Output of a DFT surrogate for known or invented materials (not simulated directly)

When AlGaSb2 [P21/c] is calculated with ML-r²SCAN+rVV10, the predicted band gap is 0.63 eV.
We ran ML-r2SCAN on amorphous 71.1HfO<sub>2</sub>-25.8SiO<sub>2</sub>-3.1P<sub>2</sub>O<sub>5</sub> (mol%) (remark: a learned potential made the glass) and found that its static dielectric constant is 12.6.